Surrogate-model predictions

With ML-predicted r²SCAN+rVV10, we obtain for an orthorhombic Co2Si (101)/hexagonal Cr2AlC (0001) junction a work of separation W_sep of 5.4 J/m^2. With ML-predicted r²SCAN+rVV10, we obtain for a trigonal MgBr2 (0001)/proustite Ag3AsS3 (11-20) junction a work of separation W_sep of 0.2 J/m^2. Calculations on a hexagonal Nb4AlC3 (0001)/TaN (10-11) [P-6m2] junction with ML-predicted r²SCAN+rVV10 yield a work of separation W_sep of 4.6 J/m^2. With ML-predicted r²SCAN+rVV10, we obtain for a hexagonal NbB2 (0001)/orthorhombic Pd7Se4 (010) junction a work of separation W_sep of 4.1 J/m^2.